Surrogate-model predictions for real and hypothetical materials:

[ML-r2SCAN] hexagonal NbAlN2 (P63/mmc), neutral nitrogen vacancy: change of the net moment by a vacancy = 0.99 μB
[ML-HSE06] monoclinic CuEu2La4O10 (C2/m), neutral oxygen vacancy: change of the net moment by a vacancy = 1.54 μB
[ML-r2SCAN] rhombohedral Au2Ca3 (R-3), neutral calcium vacancy: change of the net moment by a vacancy = 0.00 μB
[ML-r2SCAN] trigonal W2HfSrK2O9 (P3m1), neutral oxygen vacancy: change of the net moment by a vacancy = 0.01 μB